Machine-learning estimates for real and hypothetical materials (not simulated directly).

| Formula | Space group | Method | Reflectance at 450 nm [%] |
|---|---|---|---|
| tetragonal Sn₂MgPd₄Ga₃ | P4̄m2, no. 115 | ML-r²SCAN | 54.5 |
| tetragonal Pd₄Zr₅Al | P4/mmm, no. 123 | ML-r²SCAN | 41.5 |
| hexagonal Sc₂WAl₃ | P6₃/mmc, no. 194 | ML-r²SCAN | 51.0 |
| tetragonal Pd₅InAs | P4/mmm, no. 123 | ML-r²SCAN | 57.6 |